| Formula | Functional | Remark | Static dielectric constant |
|---|---|---|---|
| ScTaTiZrO$_x$ glass (Sc:Ta:Ti:Zr = 42:26:20:12) | ML-r²SCAN | a learned potential made the glass | 23 |
| TiNbTeTaO$_x$ glass (Ti:Nb:Te:Ta = 69:16:12:3) | ML-r²SCAN | a learned potential made the glass | 28 |